Properties predicted by machine learning for possibly hypothetical materials (not first-principles results)

[ML-r²SCAN] monoclinic Co3FeSn3Ta3Te6 [Cm, no. 8]: average LTC at 300 K excluding isotope scattering, from r2SCAN Boltzmann transport calculations = 6 W/mK
[ML-r²SCAN] monoclinic Sc4OsCl4 [C2/c, no. 15], temperature: 300 K: κ_L (isotopically pure) = 2.8 W/mK
[ML-r²SCAN] monoclinic Cu2NiSiO4 [P2/m, no. 10], temperature: 300 K: κ_L (isotopically pure) = 30 W/mK
[ML-r²SCAN] tetragonal KSmMo2O8 [I-4, no. 82], temperature: 300 K: κ_L (isotopically pure) = 2.8 W/mK
[ML-r2SCAN+rVV10] orthorhombic Be3V2CuN6 [Imma, no. 74]: average LTC at 300 K excluding isotope scattering, from r2SCAN Boltzmann transport calculations = 15 W/mK
[ML-r²SCAN] triclinic Cd2Fe4SiAg2S11 [P-1, no. 2], temperature: 300 K: κ_L (isotopically pure) = 0.9 W/mK
[ML-r²SCAN] monoclinic AuInHfO5 [P2_1, no. 4], temperature: 300: average LTC at 300 K excluding isotope scattering, from r2SCAN Boltzmann transport calculations = 7 W/mK
[ML-r²SCAN] trigonal Zn8BAsSe2Te6 [P3m1, no. 156], temperature: 300: average LTC at 300 K excluding isotope scattering, from r2SCAN Boltzmann transport calculations = 9 W/mK
[ML-r²SCAN] triclinic Ni2Sc2O5 [P-1, no. 2], temperature: 300 K: κ_L (isotopically pure) = 9 W/mK
[ML-r2SCAN+rVV10] orthorhombic PtZr6Cl14 [Cmce, no. 64], temperature: 300 K: κ_L (isotopically pure) = 1.5 W/mK
[ML-r²SCAN] tetragonal CuMg2GaS4 [I-4, no. 82], temperature: 300: average LTC at 300 K excluding isotope scattering, from r2SCAN Boltzmann transport calculations = 8 W/mK
[ML-r²SCAN] rhombohedral NdOF [R-3m, no. 166], temperature: 300 K: κ_L (isotopically pure) = 8 W/mK
[ML-r2SCAN+U] SmVTeO6 [P-31c], at 300 K: κ_L (isotopically pure) = 5 W/mK
[ML-r2SCAN+rVV10] Sr3Ag2S4 [P63mc], at 300 K: κ_L (isotopically pure) = 0.9 W/mK
[ML-r²SCAN] RaRuO4 [Pnma]: average LTC at 300 K excluding isotope scattering, from r2SCAN Boltzmann transport calculations = 0.8 W/mK
[ML-r2SCAN+rVV10] tetragonal CsKYb2Bi2 [P4mm, no. 99], temperature: 300 K: κ_L (isotopically pure) = 1.3 W/mK
[ML-r²SCAN] monoclinic Sr2RuO5 [P2_1/c, no. 14], temperature: 300 K: κ_L (isotopically pure) = 1.7 W/mK
[ML-r²SCAN] hexagonal Li7NdTm3Nb7S20 [P6_3/mmc, no. 194], temperature: 300: average LTC at 300 K excluding isotope scattering, from r2SCAN Boltzmann transport calculations = 5 W/mK
[ML-r2SCAN+rVV10] monoclinic K5NaCl6 [C2/m, no. 12], temperature: 300 K: κ_L (isotopically pure) = 1.6 W/mK
[ML-r2SCAN+U] monoclinic Ra2CaCuCr2F14 [C2/c, no. 15], temperature: 300 K: κ_L (isotopically pure) = 1.3 W/mK
[ML-r2SCAN+rVV10] orthorhombic Fr8Ti2Al2Se11 [Cmc2_1, no. 36], temperature: 300 K: κ_L (isotopically pure) = 0.28 W/mK
[ML-r²SCAN] tetragonal RbKZnF4 [I4mm, no. 107], temperature: 300 K: κ_L (isotopically pure) = 1.8 W/mK
[ML-r²SCAN] orthorhombic PbY2Te4 [Pnma, no. 62], temperature: 300 K: κ_L (isotopically pure) = 0.5 W/mK
[ML-r2SCAN+rVV10] trigonal Mn3Si2Se6 [P-31c, no. 163], temperature: 300: average LTC at 300 K excluding isotope scattering, from r2SCAN Boltzmann transport calculations = 1.6 W/mK
[ML-r²SCAN] tetragonal YAg2Zn2V3O12 [I4_1/acd, no. 142], temperature: 300: average LTC at 300 K excluding isotope scattering, from r2SCAN Boltzmann transport calculations = 1.5 W/mK
[ML-r2SCAN+U] monoclinic Ca2V3S8 [C2/m, no. 12], temperature: 300 K: κ_L (isotopically pure) = 2.5 W/mK
[ML-r2SCAN+rVV10] trigonal HfZn2Ag4Ge3S12 [P-3m1, no. 164], temperature: 300 K: κ_L (isotopically pure) = 0.7 W/mK
[ML-r2SCAN+rVV10] tetragonal Sn4PIN3F3 [I4_1/acd, no. 142], temperature: 300 K: κ_L (isotopically pure) = 1.4 W/mK
[ML-r²SCAN] hexagonal Al2Zn3In4Sn3N12 [P6_3/mmc, no. 194], temperature: 300: average LTC at 300 K excluding isotope scattering, from r2SCAN Boltzmann transport calculations = 25 W/mK
[ML-r2SCAN+rVV10] tetragonal Ag2ZnGeSe4 [I-4, no. 82], temperature: 300 K: κ_L (isotopically pure) = 0.5 W/mK
[ML-r²SCAN] GeOS [P213]: average LTC at 300 K excluding isotope scattering, from r2SCAN Boltzmann transport calculations = 1.8 W/mK
[ML-r²SCAN] C6H8AgN3O2 [P21], at 300 K: κ_L (isotopically pure) = 1.0 W/mK